# Learned estimates of DFT results for possibly hypothetical materials (not simulated directly)

monoclinic Ag1 F6 Ni1 Pd1 (#15)
functional: ML-r²SCAN+U
distance to the next valence band of its spin: 0.008 eV